At the ML-r²SCAN+rVV10 level, a-Hf0.47Ti0.39Al0.14O1.93 (remark: a learned potential made the glass) shows a density of 6.68 g/cm³.
At the ML-r2SCAN level, amorphous Zr67Al24Cr9 oxide (remark: a learned potential made the glass) shows a static dielectric constant of 19.4.
At the ML-r²SCAN+rVV10 level, 2L-PbAs2Se4 (remark: this method failed a lab check) shows a work of separation of 0.323 J/m².
According to ML-r2SCAN, the Sn–Zn antisite pair in LaZnSn (space group P63/mmc) (charge: 0) has an energy to exchange two nearby atoms of 1.08 eV.
At the ML-HSE06 + SOC level, an In0.125Al0.6875Ga0.1875N/GaN heterostructure, (10−10) orientation, at the in-plane lattice constant of GaN (remark: this method failed a lab check) shows an electron barrier from the first layer into the second of -0.32 eV.
At the ML-r2SCAN level, Sr3La3In5B6Rh8 (space group Fmmm) shows a resistivity at 300 K of 60 μΩ cm.
According to ML-HSE06, a substitutional B impurity at the O site (B_O) in Al4HfO8 (space group C2/m) (remark: further charges may be stable) has a transition level above valence band (0/-1) of 3.73 eV.
According to ML-r²SCAN+rVV10, orthorhombic TaVO5(101) deposited on hexagonal MoSe2(0001) (remark: this method failed a lab check) has a work of separation of 0.16 J/m².
At the ML model of a dielectric-dependent hybrid + SOC level, a La0.5Y0.5ScO3/Na0.5Ag0.5TaO3 heterostructure, (001) orientation, at the in-plane lattice constant of La0.5Y0.5ScO3 (remark: this method failed a lab check) shows an electron barrier from the first layer into the second of -2.33 eV.
At the ML-r²SCAN+rVV10 with HSE06 band edges level, the S self-interstitial (S_i) in RaAg2SnS4 (space group P3121) (in the growth that favours it most) (remark: further charges may be stable) shows a formation energy with Fermi level in mid gap of 1.02 eV.
According to ML-r2SCAN, amorphous SiO2 covered by Ir3Lu (remark: a learned potential made the glass; this method failed a lab check) has an effective work function of 3.94 eV.
According to ML-r2SCAN, the Rh–Sr antisite pair in RhSr4 (space group P3121) (charge: 0) has an energy to exchange two nearby atoms of 3.43 eV.
At the ML-r²SCAN with HSE06 band edges level, a substitutional N impurity at the C site (N_C) in PbC3O7 (space group P21/m) (remark: further charges may be stable) shows a transition level above valence band (0/-1) of 2.33 eV.
According to ML-r2SCAN, ZrAs2P2Ru4 (space group Cmc21) has a resistivity at 300 K of 78 μΩ cm.
At the ML-r²SCAN+rVV10 level, a-Ta0.78Zn0.22O2.17 (remark: a learned potential made the glass) shows a formation energy of -2.83 eV/atom.
According to ML-r²SCAN+U and HSE06, Mg2MnAsO6 (space group P1) has a static dielectric constant of 11.7.